compound; space group; case; method; remark; result
SrGe2O5; Cmcm; (100) surface; ML-DFT-r2SCAN; -; surface formation energy 0.76 J/m^2
PtAl7; I4/mmm; -; ML-DFT-r2SCAN; -; predicted E_g 0.00 eV
Rb2Al3GaAsP5Pd2; P-1; -; ML-DFT-HSE06; -; predicted E_g 0.71 eV
Ba5Hf2Cu6P10; C2/m; -; ML-DFT-r2SCAN; -; plasma energy ħω_p 2.12 eV
HfInF6; P-1; -; ML-r2SCAN+U; -; hole eff. mass 6.0 m0
InAsP (75% P)–Al0.625Ga0.375As0.375Sb0.625 heterointerface on AlP(110); -; -; ML-HSE06 + SOC; this method failed a lab check; barrier height for electrons going from InAs0.25P0.75 to Al0.625Ga0.375As0.375Sb0.625 0.19 eV
ZnMg14CaO16; Pmmm; antisite magnesium on the zinc sublattice, optimal growth conditions for forming the defect; ML-r2SCAN with HSE06 band edges; further charges may be stable; defect formation energy at mid-gap -0.23 eV
BaSrTi2O6 (100) [I4mm] [perovskite (110)] deposited on RbBr (100) [Fm-3m]; -; -; ML-r2SCAN+rVV10; this method failed a lab check; work per unit area to separate the interface into two free surfaces 0.42 J/m^2
two-layer TaSe3; -; -; ML-r2SCAN+rVV10; this method failed a lab check; energy per unit area required to separate the layers 0.381 J/m^2
Pt6Sr2CB; Cmme; -; ML-DFT-r2SCAN; -; plasma energy ħω_p 3.31 eV
MgFr3H5; I4/mcm; -; ML-DFT-r2SCAN; -; optical dielectric constant calculated with r2SCAN 3.20
Ag3GeBi2O2F14; P-1; -; ML-r2SCAN+rVV10; without LO-TO splitting; highest optical phonon frequency at Γ 952 cm⁻¹
crystalline Ti3HfC4 on amorphous HfSiO4 with 4.5 O/nm² between them; -; -; ML-DFT-r2SCAN; a learned potential made the glass; unrelaxed W_ad 2.38 J/m^2
W3Ru on an a-Al2O3 substrate; -; -; ML-DFT-r2SCAN; "a learned potential made the glass; this method failed a lab check"; effective work function 4.19 eV
a-In17Ge22Se37S24; -; -; ML-DFT-r2SCAN; a learned potential made the glass; static relative permittivity 13.6
InGaAs (81.25% In)–In0.6875Al0.3125As0.3125P0.6875 heterointerface on InP(001); -; -; ML-HSE06 + SOC; this method failed a lab check; barrier height for holes going from In0.8125Ga0.1875As to In0.6875Al0.3125As0.3125P0.6875 0.48 eV